Machine-learning estimates (not first-principles results)

orthorhombic PrTi4N5 in Immm, (100) surface plane | ML-r²SCAN | WF: 2.31 eV
tetragonal Sr3Ta2Mn3Zn2As6Rh3 in I-4m2 | ML-r²SCAN | estimated band-gap energy: 0.00 eV
orthorhombic CuNbAs2 in Pnnm | ML-HSE06 | estimated band-gap energy: 0.00 eV
tetragonal Ba2Cd2P2O in I4/mmm | ML-r2SCAN and r2SCAN+rVV10 | total (electronic + ionic) dielectric constant: 24.6
tetragonal Pd4Ag3Sn in I4/mmm, (001) surface plane | ML-r²SCAN | WF: 4.36 eV
orthorhombic Ni8AlAs2 in Immm, (010) surface plane | ML-r²SCAN | surface energy γ: 1.73 J/m2
Y2Pd4MgGa3 in P-3m1 | ML-r²SCAN | ωp: 4.93 eV
Cr5Mn in Cmmm | ML-r²SCAN | ωp: 2.75 eV
amorphous SiO2/HfO2 with an oxide layer of 50% Be and 50% Lu | ML-r²SCAN (remark: a learned potential made the glass; this method failed a lab check; the HfO2 is largely crystalline) | ΔVth: -0.130 V
HfTe2S in P21/m, (001) surface | ML-rev-vdW-DF2 | surface energy γ: 0.17 J/m2
orthorhombic Ti2InAuSi2 in Pmn2_1, (110) surface plane | ML-r²SCAN | WF: 4.35 eV
ZrVCo3Sb2Se8 in R3m | ML-r2SCAN and PBEsol+U | total (electronic + ionic) dielectric constant: 35.4